Estimated by a model fitted to DFT

Calculations on YOF(0001) [R-3m] covered by SrZnO2(100) [Pnma] with ML-r2SCAN+rVV10 yield a work of separation of 0.44 J/m².

With ML-r2SCAN+rVV10, we obtain for Hf5Ge3(10-10) [P63/mcm] covered by Rh(100) [Fm-3m] a work of separation of 5.73 J/m².

With ML-r2SCAN+rVV10, we obtain for Fm-3m BaSe(100) on Pnma PbCl2(100) a work of separation of 0.36 J/m².

Calculations on BiInO3(010) [Pna21] covered by LaScO3(001) [Pnma] with ML-r2SCAN+rVV10 yield a work of separation of 2.68 J/m².

Calculations on Rh(110) [Fm-3m] covered by Ni2Si(101) [Pnma] with ML-r2SCAN+rVV10 yield a work of separation of 4.54 J/m².

Calculations on CaTi2O4(001) [Cmcm] covered by TiSi2(111) [Fddd] with ML-r2SCAN+rVV10 yield a work of separation of 1.46 J/m².

With ML-r2SCAN+rVV10, we obtain for Co2MnSi(111) [Fm-3m] covered by Ni2In3(0001) [P-3m1] a work of separation of 3.17 J/m².

With ML-r2SCAN+rVV10, we obtain for Sr2TiO4(001) [I4/mmm] covered by HfRu(110) [Pm-3m] (remark: this method failed a lab check: work of separation) a work of separation of 1.22 J/m².

With ML-r2SCAN+rVV10, we obtain for V2GaC(0001) [P63/mmc] covered by Nb5Ge3(110) [I4/mcm] a work of separation of 4.91 J/m².

With ML-r2SCAN+rVV10, we obtain for a film of Ti(0001) on RuO2(101) (remark: this method has passed no lab check, and failed one on pairs that react) a work of separation of 7.08 J/m².

Calculations on SrF2(111) [Fm-3m] covered by Li2S(111) [Fm-3m] with ML-r2SCAN+rVV10 yield a work of separation of 0.95 J/m².

With ML-r2SCAN+rVV10, we obtain for Ag4SiO4(111) [P42/n] covered by Na2Te(110) [Fm-3m] a work of separation of 1.08 J/m².

Calculations on SrHfO3(010) [Pnma] covered by Fe3Al(100) [Fm-3m] with ML-r2SCAN+rVV10 (remark: this method failed a lab check: work of separation) yield a work of separation of 2.03 J/m².

With ML-r2SCAN+rVV10, we obtain for Pm-3m LuMg(100) on I4/mmm Sr2TiO4(001) (remark: this method failed a lab check: work of separation) a work of separation of 2.47 J/m².

With ML-r2SCAN+rVV10, we obtain for MgAl2Se4(0001) [R-3m] covered by SrPd5(0001) [P6/mmm] (remark: this method failed a lab check: work of separation) a work of separation of 0.91 J/m².

With ML-r2SCAN+rVV10, we obtain for Fm-3m TaN(100) on Pmc21 InGaN2(110) [wurtzite (10-10)] (remark: this method failed a lab check: work of separation) a work of separation of 1.94 J/m².

Calculations on ScB12(110) [Fm-3m] covered by RuAl(110) [Pm-3m] with ML-r2SCAN+rVV10 yield a work of separation of 4.75 J/m².

With ML-r2SCAN+rVV10, we obtain for a film of Ir(111) on Ti-terminated Ti2GaC(0001) (remark: this method has passed no lab check, and failed one on pairs that react) a work of separation of 6.16 J/m².

With ML-r2SCAN+rVV10, we obtain for YOF(0001) [R-3m] covered by Nb3Pt(111) [Pm-3n] (remark: this method failed a lab check: work of separation) a work of separation of 1.02 J/m².

Calculations on TaGe2(10-10) [P6222] covered by Cu(110) [Fm-3m] with ML-r2SCAN+rVV10 yield a work of separation of 2.87 J/m².

Calculations on Cu3Al(001) [Pmmn] covered by YSi(001) [Cmcm] with ML-r2SCAN+rVV10 yield a work of separation of 2.2 J/m².

With ML-r2SCAN+rVV10, we obtain for La2O2Se(01-11) [P-3m1] covered by MoB2(10-14) [R-3m] (remark: this method failed a lab check: work of separation) a work of separation of 1.32 J/m².

With ML-r2SCAN+rVV10, we obtain for As2Te3(001) [C2/m] covered by TlI(001) [Cmcm] a work of separation of 0.28 J/m².

Calculations on Ta3Al2C(110) [P4132] covered by Cu6Sn5(100) [C2/c] with ML-r2SCAN+rVV10 yield a work of separation of 3.04 J/m².

Calculations on Pm-3m Ni3Si(110) on I41md NbP(001) with ML-r2SCAN+rVV10 yield a work of separation of 5.23 J/m².

Calculations on ScS(100) [Fm-3m] covered by TaNi3(001) [Pmmn] with ML-r2SCAN+rVV10 yield a work of separation of 2.2 J/m².

Calculations on RbCaF3(100) [Pm-3m] covered by AuSn(10-11) [P63/mmc] with ML-r2SCAN+rVV10 (remark: this method failed a lab check: work of separation) yield a work of separation of 0.45 J/m².

Calculations on a film of Ta(110) on Ca-terminated CaTiO3(010) with ML-r2SCAN+rVV10 (remark: this method failed a lab check: a work of adhesion's change between two substrates) yield a work of separation of 1.69 J/m².

Calculations on InVO4(011) [Cmcm] covered by MoC(10-10) [P-6m2] with ML-r2SCAN+rVV10 (remark: this method failed a lab check: work of separation) yield a work of separation of 1.29 J/m².

With ML-r2SCAN+rVV10, we obtain for K(111) [Im-3m] covered by TiTe2(0001) [P-3m1] a work of separation of 0.87 J/m².

Calculations on BaPd(010) [Cmcm] covered by Ni3Sn4(100) [C2/m] with ML-r2SCAN+rVV10 yield a work of separation of 1.64 J/m².

Calculations on MgSe(100) [Fm-3m] covered by SrMnO3(100) [Pm-3m] with ML-r2SCAN+rVV10 yield a work of separation of 1.83 J/m².